Estimates for ideal, clean interfaces

estimated r²SCAN+rVV10 predicts that the NiAl(110)–Ti-terminated Ti5Si3(0001) (Mn5Si3 type) interface (remark: this method has passed no lab check, and failed one on pairs that react) has a separation work of 2.73 J m-2. estimated r²SCAN+rVV10 predicts that P42/mnm MoO2(100) on P63/mmc CuScO2(11-22) (remark: this method failed a lab check: work of separation) has an ideal work of separation (W_sep) of 1.59 J m-2. estimated r²SCAN+rVV10 gives the Ni(111)–SiO2(110) (rutile structure) interface (remark: this method failed a lab check: a work of adhesion's change between two substrates) a separation work of 1.18 J m-2. estimated r²SCAN+rVV10 predicts that Ag(110) on top of AuSn(10-11) has an ideal work of separation (W_sep) of 1.91 J m-2.